Predictions of a model fitted to DFT for possibly hypothetical materials (not first-principles results)

Calculations on the (110) facet of monoclinic Ba$_{2}$V$_{2}$Cd$_{3}$SnO$_{16}$ in P2/c, #13 (from the bulk band edges) with ML-HSE06 yield an ionization potential of 6.71 eV.

With ML-r2SCAN with HSE06's shift, we obtain for a-Sn$_{0.45}$Zn$_{0.27}$Zr$_{0.19}$W$_{0.09}$O$_{1.82}$ (remark: a learned potential made the glass; this method failed a lab check) an estimated Tauc band gap of 3.46 eV.

Calculations on orthorhombic Ta$_{3}$NbMn$_{4}$ in Pmmm, #47 with ML-r2SCAN yield an E$_{f}$ of -0.09 eV/atom.

Calculations on triclinic K$_{2}$Mg(NH$_{2}$)$_{4}$ in P$\bar{1}$, #2 with ML-HSE06 yield an estimated band gap of 3.60 eV.

With ML-r2SCAN, we obtain for Ca2Zn2GeB6Se7 in R-3 an ion-clamped dielectric constant (r²SCAN) of 7.14.

With ML-r2SCAN and r2SCAN+rVV10, we obtain for Be3Cd9In2SiS17 in Pm a total (electronic + ionic) dielectric constant of 9.2.

With ML-r2SCAN, we obtain for Sc4TiC4 in C2/m an E$_{f}$ of -0.63 eV/atom.

With ML-r2SCAN, we obtain for cubic SrLi$_{4}$Ca$_{6}$Y$_{2}$P$_{8}$ in P2$_{1}$3, #198 a shear modulus μ of 39.4 GPa.

Calculations on monoclinic CaY$_{2}$ScS$_{4}$ in P2/m, #10 with ML-r2SCAN yield an incompressibility of 90 GPa.

Calculations on tetragonal La$_{2}$AgSn$_{8}$ in P4/mmm, #123 with ML-r2SCAN yield a plasma frequency of 4.94 eV.

Calculations on PbS(100) [Fm$\bar{3}$m]/AgSbF$_{6}$(100) [Ia$\bar{3}$] with ML-r2SCAN+rVV10 with HSE06 band edges yield a band offset VBM(PbS) − VBM(AgSbF$_{6}$) of 2.93 eV.

Calculations on a Li(100) [Im$\bar{3}$m]/TiO$_{2}$(101) [I4$_{1}$/amd] junction, lattice match 3 with ML-r2SCAN+rVV10 (remark: this method failed a lab check) yield a work of separation (WoS) of 1.93 J/m2.

Calculations on tetragonal Dy$_{2}$GeSe in I4$_{1}$/amd, #141 with ML-r2SCAN, quasi-harmonic to first order yield a direction-averaged linear expansion coefficient α$_{L}$(300 K) computed with the r2SCAN functional of 10.6 10⁻⁶/K.

Calculations on tetragonal Ba$_{2}$Sr$_{5}$Bi$_{3}$As$_{2}$ in I4/mmm, #139 with ML-r2SCAN+rVV10 yield a plasma frequency of 1.59 eV.

Calculations on Ba at an interstitial site (Ba$_\text{i}$) in rhombohedral Lu$_{3}$AlO$_{6}$ in R$\bar{3}$, #148 with an ML model of the study of a defect (r2SCAN, against HSE06's band edges) (remark: further charges may be stable) yield a defect formation energy E$_{f}$ (E$_{F}$ at midgap, most favorable chemical potentials) of 5.14 eV.

With ML-r2SCAN, we obtain for the (001) facet of orthorhombic CaRh$_{2}$B$_{2}$ in Fddd, #70 a specific surface energy of 1.90 J/m2.